## Cs2KScCl6 (Fm-3m), Cl vacancy, in the growth that favours it most
ML-r²SCAN+rVV10 with HSE06 band edges results
remark: further charges may be stable
formation energy in the +1 charge state with the Fermi level at the valence band maximum: -3.3 eV

## K2ZnGeS4 (Pmn21), Ni on Ge's site, in the growth that favours it most
ML-r²SCAN with HSE06 band edges results
remark: further charges may be stable
formation energy in the +1 charge state with the Fermi level at the valence band maximum: 1.0 eV

## cubic OSZr, F-on-O substitution, in the growth regime where the defect forms most readily
ML-r²SCAN with HSE06 band edges results
remark: further charges may be stable
formation energy in the +1 charge state with the Fermi level at the valence band maximum: -2.2 eV

## Ba₃O₉W₂ (R3̄c), La-on-Ba substitution, in the growth regime where the defect forms most readily
ML-r²SCAN with HSE06 band edges results
remark: further charges may be stable
formation energy in the +1 charge state with the Fermi level at the valence band maximum: -2.7 eV

## S₄Sc₂Sn (Pnma), Ni-on-Sc substitution, in the growth regime where the defect forms most readily
ML-r²SCAN with HSE06 band edges results
remark: further charges may be stable
formation energy in the +1 charge state with the Fermi level at the valence band maximum: 1.0 eV

## CdTe₂Zn (Cm), Al-on-Zn substitution, in the growth regime where the defect forms most readily
ML-r²SCAN+rVV10 with HSE06 band edges results
remark: further charges may be stable
formation energy in the +1 charge state with the Fermi level at the valence band maximum: -0.8 eV

## F₄Ge (Cmce), F-site vacancy, in the growth regime where the defect forms most readily
ML-r²SCAN with HSE06 band edges results
remark: further charges may be stable
formation energy in the +1 charge state with the Fermi level at the valence band maximum: -3.3 eV

## Mg2SnSiAs4 (I-4), N on Sn's site, in the growth that favours it most
ML-r²SCAN+rVV10 with HSE06 band edges results
remark: further charges may be stable
formation energy in the +1 charge state with the Fermi level at the valence band maximum: 3.2 eV